Surrogate-model predictions

Task: estimate the surrogate HSE06 result for a nearest-neighbor pair of a C atom at an interstitial site and a C atom at an interstitial site in diamond-cubic Ge.
Answer: energy lowering upon pairing, C_i(0) + C_i(0) → C_i–C_i(0) 2.57 eV